| Compound | Space group | System | Functional | Remark | Result |
|---|---|---|---|---|---|
| Fm-3m PbSe(110) on C2/m CuAl(11-2) | - | - | ML-r2SCAN+rVV10 | this method failed a lab check | work of separation per unit area 1.28 J/m^2 |
| non-crystalline La0.54Si0.46O0.976N0.503 | - | - | ML-r2SCAN with HSE06's shift | a learned potential made the glass; this method failed a lab check | estimated Tauc band gap 4.03 eV |
| Fdd2 Ba3P4(110) on R-3m GaGeTe(0001) | - | - | ML-r2SCAN+rVV10 | this method failed a lab check | work of separation per unit area 0.32 J/m^2 |
| Ti12Al3Tl2N13 | R-3m | - | ML-DFT (PBEsol) | - | E_form -1.62 eV per atom |
| ScSbO3 | C2/c, monoclinic | - | ML-DFT (r2SCAN) | - | modulus of elasticity in shear 48.3 GPa |
| Ta3B4 in contact with BeTe(001) | - | - | ML-DFT (r2SCAN) | - | γ_int 1.92 J/m^2 |
| Ba2Ti3O8 | C2 | Sb on Ti's site | ML-r2SCAN with HSE06 band edges | further charges may be stable | (0/−) charge transition level above the VBM 3.55 eV |
| HfF4 (hafnium(IV) fluoride) | P2_1/c, monoclinic | - | ML-r2SCAN+rVV10 | - | CBM effective mass 2.10 m₀ |
| non-crystalline La0.71Si0.24Ta0.05O1.342N0.219 | - | - | ML-DFT (r2SCAN) | a learned potential made the glass | estimated bandgap with tail states 3.34 eV |
| intermetallic MgAu4Ba3 | P4/mmm, tetragonal | - | ML-DFT (r2SCAN) | - | room-temperature resistivity 43.2 micro-ohm cm |
| PrNdTl2Se4 (praseodymium neodymium thallium selenide) | P-6m2, hexagonal | point defect V_Tl | ML-r2SCAN+rVV10 with HSE06 band edges | further charges may be stable; 4f levels left out | (0/−) charge transition level above the VBM 0.00 eV |
| Pb(001) coating on Hf-terminated orthorhombic perovskite-structured SrHfO3(010) | - | - | ML-r2SCAN+rVV10 with HSE06 band edges | - | n-type Schottky barrier 2.48 eV |
| V4PtB4 | Immm | - | ML-DFT (r2SCAN) | - | estimated energy gap 0.00 eV |
| Zn2Co(PaO4)2 | P2_1/m, monoclinic | - | ML-r2SCAN+U | without LO-TO splitting | maximum zone-center phonon frequency (no LO-TO splitting) 720 1/cm |
| non-crystalline Si10As18Te24Se48 (at.%) | - | - | ML-hybrid DFT (HSE06) | a learned potential made the glass | estimated E_g (without band tails) 1.94 eV |
| Cr2MoIr21N48 | Pm | - | ML-r2SCAN, quasi-harmonic to first order | - | mean linear thermal expansion coefficient at 300 K from r2SCAN 4.4 10⁻⁶/K |
| ZnCdSe (37.5% Zn)/InAlAs (50% In) interface grown on AlP0.5Sb0.5(110) | - | - | ML-HSE06 with spin–orbit coupling | this method failed a lab check | CBO (In0.5Al0.5As − Zn0.375Cd0.625Se) 0.48 eV |
| Pd(001) coating on rock salt-structured LiCl(001) | - | - | ML-r2SCAN+rVV10 | this method failed a lab check | interface separation energy 0.63 J/m^2 |
| Al0.0625Ga0.9375As0.5Sb0.5/In0.0625Al0.5Ga0.4375As0.6875Sb0.3125 on In0.8125Al0.1875P(001) | - | - | ML-HSE06 with spin–orbit coupling | this method failed a lab check | CBO (In0.0625Al0.5Ga0.4375As0.6875Sb0.3125 − Al0.0625Ga0.9375As0.5Sb0.5) 0.24 eV |
| In0.8125Ga0.1875As0.8125Sb0.1875/Al0.3125Ga0.6875As0.5625Sb0.4375 interface grown on InAs(001) | - | - | ML-HSE06 with spin–orbit coupling | this method failed a lab check | VBO (In0.8125Ga0.1875As0.8125Sb0.1875 − Al0.3125Ga0.6875As0.5625Sb0.4375) -0.13 eV |
| Al0.6875Ga0.3125As0.1875Sb0.8125/AlGaSb (6.25% Al) interface grown on In0.25Al0.75As(001) | - | - | ML-HSE06 with spin–orbit coupling | this method failed a lab check | VBO (Al0.6875Ga0.3125As0.1875Sb0.8125 − Al0.0625Ga0.9375Sb) -0.44 eV |
| non-crystalline La0.85Hf0.15O0.66N0.61 | - | - | ML-r2SCAN+rVV10 | a learned potential made the glass | energy of formation ΔE_f -2.57 eV per atom |
| NaRh2VO6 (sodium rhodium vanadium oxide) | C2/c, monoclinic | - | ML-r2SCAN+U | without LO-TO splitting | maximum zone-center phonon frequency (no LO-TO splitting) 810 1/cm |
| ZrAuGe2 (zirconium gold germanide) | P4/mmm, tetragonal | - | ML-DFT (r2SCAN) | - | estimated energy gap 0.00 eV |
| Y0.5Bi0.5InO3/K0.5Ag0.5Ta0.5Nb0.5O3 on Ba0.5Sr0.5TiO3(001) | - | - | an ML model of a dielectric-dependent hybrid with spin–orbit coupling | this method failed a lab check | VBO (Y0.5Bi0.5InO3 − K0.5Ag0.5Ta0.5Nb0.5O3) 0.57 eV |
| amorphous SiO2/HfO2 stack with an oxide layer whose cations are 75% sodium and 25% tantalum | - | - | ML-DFT (r2SCAN) | a learned potential made the glass; this method failed a lab check; the HfO2 is largely crystalline | shift in threshold voltage -1.332 V |
| Ba5Te6 (barium telluride) | P-3m1, trigonal | point defect V_Ba⁰, Ba-rich limit | ML-r2SCAN+rVV10 | - | formation energy E_f 6.34 eV |
| intermetallic BaLaIn3Au2 | Pmc2_1, orthorhombic | - | ML-DFT (r2SCAN) | - | room-temperature resistivity 67 micro-ohm cm |
| intermetallic YCu5Al7 | Imm2, orthorhombic | - | ML-DFT (r2SCAN) | - | E_form -0.36 eV per atom |
| Cu6Pd8Pt16Se3 (copper palladium platinum selenide) | P3, trigonal | - | ML-DFT (r2SCAN) | - | room-temperature resistivity 47 micro-ohm cm |
| (100)-oriented intermetallic Bi2Co2In surface | Cmmm, orthorhombic | - | ML-DFT (r2SCAN) | - | work function 4.13 eV |
| amorphous Sc52Zr48 oxide | - | - | ML-DFT (r2SCAN) | a learned potential made the glass | static k value 22.6 |